Surrogate-model predictions

| Formula | System | Method | Result |
|---|---|---|---|
| wurtzite ZnO | Sb–Na defect pair (Sb_Zn–Naᵢ) | ML-HSE06 | binding energy (Sb_Zn²⁺ + Naᵢ⁺ -> (Sb_Zn–Naᵢ)³⁺, positive means attraction) -1.02 eV |
| bixbyite Sc₂O₃ | Co–Li defect pair (Coᵢ–Liᵢ) | ML-predicted HSE06 | binding energy (neutral pair from neutral constituents, positive means attraction) 0.81 eV |